Machine-learning estimates for possibly hypothetical materials

| formula | symmetry | system | method | remark | result |
|---|---|---|---|---|---|
| NdSF(001) [P4/nmm] deposited on SrF2(111) [Fm-3m] | - | - | ML-r²SCAN+rVV10 with HSE06 band edges | 4f levels left out | valence band offset E_v(NdSF) − E_v(SrF2) 3.9 eV |
| Li1 O13 Sn3 Ta1 W2 | P2_1 | Sb_i | an ML model of the study of a defect (r²SCAN, against HSE06's band edges, with one trapped carrier's self-interaction removed) | further charges may be stable | formation energy of the defect with the Fermi level at mid-gap, under growth conditions that favour it 1.9 eV |
| film of Na on 3C-SiC(001) | - | - | ML-r²SCAN | - | interfacial energy 1.8 J/m^2 |
| Au1 Pd1 Y1(2 1 0) slab | Pnma | - | an ML model of the study of adsorption in HSE06 (starting from r²SCAN's structures) | - | OH adsorption energy (HSE06) -1.2 eV |
| YZr2RhCu2Zn3 | Amm2 | - | ML-r²SCAN | - | predicted energy gap 0.0 eV |
| Mn2VTe2 | I4/mmm | - | ML-r²SCAN | - | electron-phonon resistivity at 300 K 82 μΩ-cm |
| C8 Li1 O3 Pd2 | Pm | - | ML-HSE06 | without LO-TO splitting | highest-frequency Γ mode without LO–TO splitting 2040 cm-1 |
| Ho3AgPd2PtAu2 | P-62m | (10-10) surface | ML-r²SCAN | - | electron work function 3.9 eV |
| Cu3Co4V6O24 | P-1 | - | ML-r²SCAN+U | - | G-modulus 50 GPa |
| Al2 La2 Pd1 | Immm | - | ML-r²SCAN | - | ΔE_f -0.6 eV/atom |
| amorphous In66Ga27Zn7 oxide | - | - | ML-r²SCAN+rVV10 | a learned potential made the glass | energy of formation from the elements -1.8 eV/atom |
| K2 O6 Po1 Te1 | R3 | - | ML-r²SCAN | - | ΔE_f -1.4 eV/atom |
| Br1 Cl5 Hf1 Rb2 | I4mm | Rb_Cl | ML-HSE06 | further charges may be stable | acceptor level (0/−1) above E_v 4.4 eV |
| O9 Pb1 Sr2 Zr3 | C2 | - | ML-r²SCAN and HSE06 | - | electronic part of the relative permittivity (ε_el) 4.4 |
| Ag1 As1 In2 S2 | I-4m2 | - | ML-r²SCAN | - | orientation-averaged linear expansion coefficient α(300 K) 4 ×10⁻⁶ K⁻¹ |
| glassy Ba–Li–Si–O (35.8 at.% Ba, 9 at.% Li, 5 at.% Si and 50.2 at.% O) | - | - | ML-r²SCAN | a learned potential made the glass | static dielectric constant ε_0 17 |
| N2 O1 Sr1 W1 | P1 | Pd_Sr | ML-r²SCAN with HSE06 band edges | further charges may be stable | acceptor level (0/−1) above E_v 0.9 eV |
| Li2 O7 Pd2 | C2/c | - | ML-r²SCAN+rVV10 | - | G-modulus 33 GPa |
| Al4 Ir1 Ni1 Pd2 | R-3m | Ir–Ni antisite pair, charge: 0 | ML-r²SCAN | - | ΔE for site exchange of a nearby atom pair 0.0 eV |
| FeP2O7 | P21/m | - | ML-r²SCAN+U | without LO-TO splitting | highest-frequency Γ mode without LO–TO splitting 1170 cm-1 |
| Os3Lu/amorphous Al2O3 gate stack, with 7 O/nm² at the interface | - | - | ML-r²SCAN | a learned potential made the glass | rigid work of separation 2.9 J/m^2 |
| Ca9Ti4GeO19 | P2 | - | ML-r²SCAN+U | - | incompressibility 136 GPa |
| Cr1 N4 Sr1 Y2 | Cmcm | - | ML-r²SCAN | - | predicted energy gap 0.1 eV |
| Sr2Pt4SnAg3 | Pna21 | - | ML-r²SCAN | - | unscreened plasma frequency 3.6 eV |
| CoAl(110) on Hf-ended SrHfO3(101) (orthorhombic perovskite structure) | - | - | ML-r²SCAN+rVV10 | this method failed a lab check | interfacial cleavage energy 1.6 J/m^2 |
| Ge11 Mo2 N22 Nd2 Zr1 | P-1 | - | ML-r²SCAN | - | hole effective mass m_h* 3.1 m_0 |
| Ge3 Li1 P3 | Pmc2_1 | - | ML-HSEsol | - | predicted energy gap 1.5 eV |
| Eu2 In1 O7 Sb1 | Imma | - | ML-r²SCAN | - | effective mass of electrons 9 m_0 |
| glassy AlBH (atomic ratio Al:B:H = 42:39:19, ρ = 2.273 g/cm³) | - | - | ML-r²SCAN | a learned potential made the glass | static dielectric constant ε_0 15 |
| Cu(100) [Fm-3m] on an InAs(110) [F-43m] substrate | - | - | ML-r²SCAN+rVV10 with HSE06 band edges | this method failed a lab check | n-type SBH -0.4 eV |
| V4C5 | P63/mmc | - | ML-PBEsol | - | incompressibility 322 GPa |
| Co4 Ga4 Ni2 Pt5 Ra1 | P6_3/mmc | - | ML-PBEsol | - | predicted energy gap 0.0 eV |